Crystal & Symmetry & System & Theory & Remark & Result \\
\hline
CaSnO3/PbSnO3 on KTaO3(001) & - & - & an ML model of a dielectric-dependent hybrid+SOC & this method failed a lab check & valence band offset E$_v$(CaSnO$_3$) − E$_v$(PbSnO$_3$) -1.28 eV \\
CoTcF$_6$ & C2/m, monoclinic & - & ML-r2SCAN+U & - & hole effective mass 11.6 m_e \\
La3GaBr3 & Pm-3m & - & ML-r2SCAN+rVV10 & - & plasma energy ħω_p 2.58 eV \\
YV3O9 & P21/m & Y migration by the vacancy mechanism, charge: 3, path: the easiest & ML-HSE06 on a learned potential's paths & - & diffusion energy barrier 2.53 eV \\
TaRu/F-terminated diamond(110) & - & - & ML-r2SCAN with HSE06 band edges & this method failed a lab check & n-type barrier height 0.84 eV \\
MnVF$_4$ & Cmmm, orthorhombic & - & ML-r2SCAN+U & - & electron band mass 0.57 m_e \\
RbBa2O & Cmme & (010) surface & ML-r²SCAN & - & γ$_{surf}$ 0.11 J/m2 \\
Sc6Zn4Rh2Au3 & Amm2 & - & ML-r²SCAN & - & plasma energy ħω_p 3.26 eV \\
Bi$_2$Te$_3$ monolayer contacted by PdTe$_2$ & - & - & ML-r2SCAN+rVV10 with HSE06 band edges & this method failed a lab check & n-type barrier height -0.37 eV \\
LuZnGe$_2$ & Cmcm, orthorhombic & - & ML-r²SCAN & - & predicted VBM–CBM gap 0.00 eV \\
KMgF$_3$(110)/Dy$_2$O$_2$Te(103) & - & - & ML-r2SCAN+rVV10 & this method failed a lab check & work of separation W$_{sep}$ 1.03 J/m2 \\
Al2Ti7O6 & C2/m & (30-1) surface & ML-r²SCAN & - & γ$_{surf}$ 1.46 J/m2 \\